Estimated by a model fitted to DFT

{"formula": "trigonal SrSb2O6(10-12)/kesterite-type Cu2ZnSnS4(100) interface", "xc": "ML-estimated r²SCAN+rVV10", "interfacial work of separation [J m⁻²]": 1.03}